Surrogate-model predictions

Crystal	Functional	Remark	Result
monoclinic Sr2Ru3O10(10-1) grown on orthorhombic BaTiO3(010)	ML-estimated r2SCAN+rVV10	this method failed a lab check: work of separation	work of separation (WoS) 1.7 J/m²
hexagonal Ti(0001) grown on hexagonal TiSe(10-10)	ML-estimated r2SCAN+rVV10	-	work of separation (WoS) 2.7 J/m²
Zn(0001) on SiO2(110) (rutile structure)	ML-estimated r2SCAN+rVV10	this method failed a lab check: a work of adhesion's change between two substrates	interfacial cleavage energy 0.5 J/m²
hexagonal Hf(0001) grown on orthorhombic Ta5B6(010)	ML-estimated r2SCAN+rVV10	-	work of separation (WoS) 5.6 J/m²
Pm-3n W(110) on Fm-3m Rb2SnCl6(110)	ML-estimated r2SCAN+rVV10	this method failed a lab check: work of separation	work of separation (WoS) 1.4 J/m²
cubic TiW(111) [bcc (111)] grown on tetragonal Gd2BiO2(001)	ML-estimated r2SCAN+rVV10	-	work of separation (WoS) 3.1 J/m²
rhombohedral RbErS2(0001) grown on cubic Cs2TeBr6(111)	ML-estimated r2SCAN+rVV10	-	work of separation (WoS) 0.3 J/m²
cubic Mo3Si(100) grown on cubic MgPd(110)	ML-estimated r2SCAN+rVV10	-	work of separation (WoS) 2.8 J/m²
tetragonal Cr5B3(001) grown on tetragonal NbGa3(001)	ML-estimated r2SCAN+rVV10	-	work of separation (WoS) 5.7 J/m²
orthorhombic SrNbO3(100) grown on rhombohedral LaCuO3(10-14)	ML-estimated r2SCAN+rVV10	-	work of separation (WoS) 5.9 J/m²
orthorhombic Cr3C2(001) grown on cubic LaAlO3(100)	ML-estimated r2SCAN+rVV10	this method failed a lab check: work of separation	work of separation (WoS) 2.3 J/m²
cubic Ir(100) grown on tetragonal InGaAs2(001) [zincblende (100)]	ML-estimated r2SCAN+rVV10	this method failed a lab check: work of separation	work of separation (WoS) 3.3 J/m²
cubic TbTe(100) grown on tetragonal ZnAl2Te4(100)	ML-estimated r2SCAN+rVV10	this method failed a lab check: work of separation	work of separation (WoS) 0.5 J/m²
Co(0001) on ZnTiO3(10−14) (ilmenite structure)	ML-estimated r2SCAN+rVV10	this method failed a lab check: a work of adhesion's change between two substrates	interfacial cleavage energy 1.5 J/m²
orthorhombic CuTe(001) grown on tetragonal Cr5B3(112)	ML-estimated r2SCAN+rVV10	-	work of separation (WoS) 2.3 J/m²
tetragonal Ta4N5(100) grown on cubic HoRh(100)	ML-estimated r2SCAN+rVV10	-	work of separation (WoS) 3.5 J/m²
monoclinic TaAs2(10-1) grown on trigonal HfTe2(0001)	ML-estimated r2SCAN+rVV10	-	work of separation (WoS) 0.3 J/m²
hexagonal ThNi2(0001) grown on cubic BeSe(100)	ML-estimated r2SCAN+rVV10	this method failed a lab check: work of separation	work of separation (WoS) 1.9 J/m²
rhombohedral LiTaO3(11-20) grown on rhombohedral InSe(0001)	ML-estimated r2SCAN+rVV10	-	work of separation (WoS) 0.3 J/m²
hexagonal Be(10-10) grown on hexagonal MnAs(10-10)	ML-estimated r2SCAN+rVV10	-	work of separation (WoS) 1.9 J/m²
tetragonal AgAlTe2(110) grown on cubic KCl(110)	ML-estimated r2SCAN+rVV10	-	work of separation (WoS) 0.5 J/m²
R-3m Y2C(0001) on 6H SiC(0001)A	ML-estimated r2SCAN+rVV10	this method failed a lab check: work of separation	work of separation (WoS) 3.6 J/m²
cubic LaRu2(100) grown on hexagonal Zr(0001)	ML-estimated r2SCAN+rVV10	-	work of separation (WoS) 4.1 J/m²
Pnma Pt3Ge2(001) on Pnma BiCuS2(001)	ML-estimated r2SCAN+rVV10	this method failed a lab check: work of separation	work of separation (WoS) 0.8 J/m²